Surrogate-model predictions

Formula & Space group & Case & Functional & Result \\
\hline
HfZrO4 & Pc & As_Hf substitution paired with Y substituting for Hf, an ordered alloy & estimated HSE06 & binding energy (positive if they attract) (As_Hf(+1) + Y_Hf(-1) → As_Hf–Y_Hf(0)) 0.37 eV \\
BN & F-43m & Nb_B-Re_B pair & ML-HSE06 & binding energy in the neutral charge state 1.85 eV \\
monoclinic HfO2 & P21/c & tin replacing a hafnium atom beside lithium on the hafnium site & ML-predicted HSE06 & binding energy with pair and constituents neutral 0.25 eV \\
zinc-blende InP & - & N_i-Na_i complex & surrogate HSE06 & neutral binding energy 1.23 eV \\
2H-WSe2 & P63/mmc & nearest-neighbour pair of the Cl_Se substitutional defect and Ti on the W sublattice & surrogate HSE06 & E_B (neutral) 2.07 eV \\
wurtzite ZnO & - & Mg_Zn substitution next to Ta on the Zn site & surrogate HSE06 & binding energy (attraction positive) for Mg_Zn(0) + Ta_Zn(+3) → Mg_Zn–Ta_Zn(+3) 0 eV \\
wurtzite AlN & - & complex of a single I atom replacing N and one S atom in place of a host N atom at nearest-neighbour separation & ML-HSE06 & complex binding energy for total charge +1 0.12 eV \\
c-In2O3 & - & Be_In-Ga_In pair & surrogate HSE06 & complex binding energy, Be_In(-1) + Ga_In(0) → Be_In–Ga_In(-1) -0.01 eV \\
monoclinic ZrO2 & - & Mg substituting for Zr and Li on the Zr sublattice on neighbouring sites & ML-estimated HSE06 & binding energy associated with Li_Zr(-1) + Mg_Zr(0) → Li_Zr–Mg_Zr(-1) 1.16 eV \\
InGaZnO4 & P2/m & substitutional Nb on the Ga site paired with a single Al atom replacing Ga at nearest-neighbour distance, an ordered alloy & ML-predicted HSE06 & binding energy (positive if they attract) (Al_Ga(0) + Nb_Ga(+2) → Al_Ga–Nb_Ga(+2)) 0.08 eV \\
rutile TiO2 & - & single Ti interstitial next to a single Sn atom replacing Ti & ML-HSE06 & binding energy of the +3 complex 0.07 eV \\
diamond cubic Si & Fd-3m & extra Cr atom between lattice sites next to an extra Cl atom between lattice sites & estimated HSE06 & binding energy evaluated at the conduction band's bottom 1.07 eV \\
wurtzite GaN & - & 1NN complex of the Y-on-Ga substitution with Li at an interstitial site & ML-estimated HSE06 & charge-conserving binding energy for Y_Ga(0) + Li_i(+1) → Y_Ga–Li_i(+1) 0.11 eV \\
α-quartz SiO2 & - & Nb on Si's site next to Zr on Si's site & surrogate HSE06 & complex binding energy, Nb_Si(-1) + Zr_Si(0) → Nb_Si–Zr_Si(-1) 0.62 eV \\
α-Al2O3 & - & complex of Si replacing an Al atom and interstitial Ni & ML-estimated HSE06 & binding energy (positive if they attract) (Si_Al(+1) + Ni_i(+2) → Si_Al–Ni_i(+3)) -0.76 eV \\
C & Fd-3m & Cl interstitial in the first coordination shell of the Sn_C substitutional defect & ML-HSE06 & fixed-charge binding energy (q = -1) 0.91 eV \\
wurtzite BeO & - & substitutional calcium on the beryllium sublattice next to a vacancy on the beryllium site & ML-estimated HSE06 & binding energy (positive if they attract) (Ca_Be(0) + v_Be(0) → Ca_Be–v_Be(0)) 1.73 eV \\
fluorite CaF2 & - & one Na atom in an interstitial position next to In occupying one Ca site & surrogate HSE06 & binding energy (positive if they attract) (In_Ca(+1) + Na_i(+1) → In_Ca–Na_i(+2)) -0.28 eV \\
zinc-blende GaP & F-43m & Sn_Ga-V_P complex & ML-predicted HSE06 & binding energy of the complex formed via Sn_Ga(+1) + v_P(-3) → Sn_Ga–v_P(-2) 1.91 eV \\
bixbyite Sc2O3 & - & nearest-neighbour configuration of a single O vacancy and Se at a site normally held by O & surrogate HSE06 & binding energy (positive if they attract) (Se_O(0) + v_O(0) → Se_O–v_O(0)) 0.5 eV \\
rhombohedral LaAlO3 & - & complex of I on the O site and substitutional Li on the Al sublattice & surrogate HSE06 & binding energy (attraction positive) for I_O(+1) + Li_Al(-2) → I_O–Li_Al(-1) 1.08 eV \\
4H-SiC & - & 1NN complex of substitutional Ti on the Si site with Cr at an interstitial site & ML-estimated HSE06 & binding energy of the +2 complex 0.65 eV \\
cubic Y2O3 & - & F on O's site next to Nb on Y's site & surrogate HSE06 & binding energy with the Fermi level at the conduction band's bottom 0.41 eV \\
alpha-quartz germanium oxide & P3$_{1}$21, no. 152 & interstitial vanadium adjacent to aluminum on the germanium site & ML-predicted HSE06 hybrid DFT & E$_{b}$ (Fermi energy at the conduction band edge, > 0 is attractive) 0.12 eV \\
ZrSiO4 & I41/amd & complex of substitutional B on the Zr sublattice and a Fe atom at an interstitial site & surrogate HSE06 & binding energy at E_F = mid-gap 1.97 eV \\
2H-MoS2 & P63/mmc & interstitial Cl with a single Ni atom replacing Mo as its nearest neighbour & ML-predicted HSE06 & complex binding energy, Ni_Mo(-2) + Cl_i(0) → Ni_Mo–Cl_i(-2) 1.42 eV \\
Cu2O & Pn-3m & Cl on O's site next to Li on Cu's site & ML-predicted HSE06 & binding energy for E_F pinned at mid-gap 0.26 eV \\
In0.5Ga0.5As, with In and Ga in alternate (001) planes (the real alloy is mostly random) & - & Be on In's site next to Si on In's site & ML-predicted HSE06 & binding energy (positive if they attract) (between neutral defects) 0.8 eV \\
orthorhombic Si2N2O & - & 1NN complex of Cl on the O sublattice with N substituting for O & ML-predicted HSE06 & complex binding energy for total charge -2 -0.33 eV \\
MgO & Fm-3m & nearest-neighbor pair of substitutional Mn on the Mg sublattice and a Ga atom occupying a Mg site & surrogate HSE06 & complex binding energy for total charge +2 -0.29 eV \\
cubic BAs & F-43m & substitutional tungsten on the boron sublattice beside a silicon atom occupying a boron site & estimated HSE06 & binding energy (positive if they attract) (Si_B(+1) + W_B(+1) → Si_B–W_B(+2)) -0.26 eV \\
α-Ge & - & one Sb atom in place of a host Ge atom as a nearest neighbour of the Ga_Ge substitutional defect & ML-predicted HSE06 & Fermi-level-dependent binding energy at mid-gap 0.44 eV \\